PSr(10-10) [P-62m, hexagonal], from the bulk band edges by ML-HSE06 → ionization potential 3.19 eV
BaSi2Sr3(010) [Pmc2_1, orthorhombic], from the bulk band edges by ML-HSE06 → ionization potential 2.44 eV
CaH4I2O10·4H2O(11-2) [C2/c, monoclinic], from the bulk band edges by ML-HSE06 → ionization potential 8.27 eV
SrLa2O4 [Pnma], (100) surface, from the bulk band edges by ML-r²SCAN → ionization potential 3.97 eV